Predictions of a model fitted to DFT for real and hypothetical materials:

When TiAl (101) in contact with CaMoO4 (112) (scheelite structure) is calculated with ML-r²SCAN+rVV10 with HSE06 band edges, the electron barrier is 0.51 eV. We ran ML-r²SCAN+rVV10 with HSE06 band edges on Au (001) in contact with Sc2O3 (110) (bixbyite structure) and found that its electron barrier is 3.09 eV. When W(110) on LaGaO3(120) (orthorhombic perovskite structure) is calculated with ML-r²SCAN+rVV10 with HSE06 band edges, the electron barrier is 1.99 eV. We ran ML-r²SCAN+rVV10 with HSE06 band edges on Os (0001) in contact with CeO2 (111) (fluorite structure) and found that its electron barrier is 0.83 eV. We ran ML-r²SCAN+rVV10 with HSE06 band edges on Pd (111) in contact with Hf-terminated SrHfO3 (010) (orthorhombic perovskite structure) and found that its electron barrier is 3.21 eV. We ran ML-r²SCAN+rVV10 with HSE06 band edges on In (101) in contact with LaOCl (001) (matlockite structure) and found that its electron barrier is 1.45 eV. When Al (001) in contact with GeO2 (110) (rutile structure) is calculated with ML-r²SCAN+rVV10 with HSE06 band edges, the electron barrier is 0.39 eV. We ran ML-r²SCAN+rVV10 with HSE06 band edges on CuAu (101) in contact with ZrO2 (110) (polar orthorhombic hafnia structure) and found that its electron barrier is 2.48 eV. When Hf(0001) on Zr-ended CaZrO3(010) (orthorhombic perovskite structure) is calculated with ML-r²SCAN+rVV10 with HSE06 band edges, the electron barrier is 1.33 eV. We ran ML-r²SCAN+rVV10 with HSE06 band edges on NiAl (110) in contact with ZnTiO3 (0001) (ilmenite structure) and found that its electron barrier is 1.32 eV. We ran ML-r²SCAN+rVV10 with HSE06 band edges on Pb (001) in contact with CdF2 (111) (fluorite structure) and found that its electron barrier is 0.20 eV. We ran ML-r²SCAN+rVV10 with HSE06 band edges on NiAl(110) on BaSO4(001) (baryte structure) and found that its electron barrier is 3.85 eV. We ran ML-r²SCAN+rVV10 with HSE06 band edges on Zn(0001) on CaF2(110) (fluorite structure) and found that its electron barrier is 4.07 eV. When CoAl (110) in contact with AlPO4 (10−12) (berlinite structure) is calculated with ML-r²SCAN+rVV10 with HSE06 band edges, the electron barrier is 2.89 eV. We ran ML-r²SCAN+rVV10 with HSE06 band edges on Tl (0001) in contact with CaTiO3 (100) (orthorhombic perovskite structure) and found that its electron barrier is 0.19 eV. When Na(110) on YF3(111) (β-YF3 structure) is calculated with ML-r²SCAN+rVV10 with HSE06 band edges, the electron barrier is 2.37 eV. When Al3Sc (111) in contact with Ta2O5 (111) (B-type pentoxide structure) is calculated with ML-r²SCAN+rVV10 with HSE06 band edges, the electron barrier is 0.61 eV. We ran ML-r²SCAN+rVV10 with HSE06 band edges on Cr (110) in contact with ScPO4 (100) (zircon structure) and found that its electron barrier is 1.98 eV. We ran ML-r²SCAN+rVV10 with HSE06 band edges on K (110) in contact with BaWO4 (101) (scheelite structure) and found that its electron barrier is 0.92 eV. We ran ML-r²SCAN+rVV10 with HSE06 band edges on Ru (0001) in contact with Li2SiO3 (100) (lithium metasilicate structure) and found that its electron barrier is 3.27 eV. When Cu (111) in contact with YF3 (010) (β-YF3 structure) is calculated with ML-r²SCAN+rVV10 with HSE06 band edges, the electron barrier is 3.97 eV. When Pb(111) on TiO2-ended BaTiO3(001) (cubic perovskite structure) is calculated with ML-r²SCAN+rVV10 with HSE06 band edges, the electron barrier is 0.02 eV. When Pd(001) on HfO2(210) (polar orthorhombic hafnia structure) is calculated with ML-r²SCAN+rVV10 with HSE06 band edges, the electron barrier is 3.30 eV. When CuAu (101) in contact with Sc2O3 (110) (bixbyite structure) is calculated with ML-r²SCAN+rVV10 with HSE06 band edges, the electron barrier is 2.69 eV. We ran ML-r²SCAN+rVV10 with HSE06 band edges on V(110) on AlF3(01−12) (rhombohedral trifluoride structure) and found that its electron barrier is 3.09 eV. When Co (0001) in contact with ZnWO4 (010) (wolframite structure) is calculated with ML-r²SCAN+rVV10 with HSE06 band edges, the electron barrier is 0.58 eV. When W (110) in contact with KCl (001) (rock salt structure) is calculated with ML-r²SCAN+rVV10 with HSE06 band edges, the electron barrier is 2.47 eV. We ran ML-r²SCAN+rVV10 with HSE06 band edges on Bi(0001) on Ta3N5(110) (pseudobrookite structure) and found that its electron barrier is 0.46 eV. When Ir(111) on Si3N4(10−10) (β-silicon nitride structure) is calculated with ML-r²SCAN+rVV10 with HSE06 band edges, the electron barrier is 3.98 eV. We ran ML-r²SCAN+rVV10 with HSE06 band edges on Au (001) in contact with BaO-terminated BaTiO3 (001) (cubic perovskite structure) and found that its electron barrier is 2.46 eV. We ran ML-r²SCAN+rVV10 with HSE06 band edges on Cu3Au (111) in contact with KCl (001) (rock salt structure) and found that its electron barrier is 3.10 eV. We ran ML-r²SCAN+rVV10 with HSE06 band edges on TiAl(101) on LaPO4(001) (monazite structure) and found that its electron barrier is 2.49 eV.